Estimated by a model fitted to DFT

compound & method & remark & work of separation W_sep [J m-2] \\
\hline
MoC(10-11)/HfB2(10-11) interface & ML-r²SCAN+rVV10 & - & 3.7 \\
AlSb(110)/Sc2Se3(001) interface & ML-r²SCAN+rVV10 & - & 0.5 \\
Ac(111)/Ir2Si(001) interface & ML-r²SCAN+rVV10 & - & 3.6 \\
P-6m2 TaN(10-10) on Pm-3m BaSnO3(110) & ML-r²SCAN+rVV10 & this method failed a lab check: work of separation & 1.9 \\
Na(110) deposited on RuO2(101) & ML-r²SCAN+rVV10 & this method has passed no lab check, and failed one on pairs that react & 1.9 \\
GaGeTe(0001)/RbNdO2(0001) interface & ML-r²SCAN+rVV10 & - & 0.3 \\
Pt(001) deposited on MoB2(10−14) & ML-r²SCAN+rVV10 & this method has passed no lab check, and failed one on pairs that react & 4.4 \\
Pm-3m VTc(110) on Fm-3m PbF2(110) & ML-r²SCAN+rVV10 & this method failed a lab check: work of separation & 1.3 \\